Estimated by a model fitted to DFT

W on interstitial sites carrying total charge +6 in bixbyite In2O3 was studied in estimated r2SCAN, where its energy barrier for diffusion (excluding formation) equals 1.8 eV.

Interstitial Na in the +1 charge state in ZrO2 (space group P42/nmc) (tetragonal) was studied in surrogate r2SCAN, where its migration barrier equals 1.98 eV.

The Ga_Ta-V_Ta pair in rock-salt TaC was studied in ML-predicted r2SCAN, where its migration barrier equals 4.76 eV.

Ga atom at an interstitial site, q = +1 in SrTiO3 (space group I4/mcm) (tetragonal) was studied in ML-predicted HSE06, where its hopping barrier for long-range diffusion equals 0.98 eV.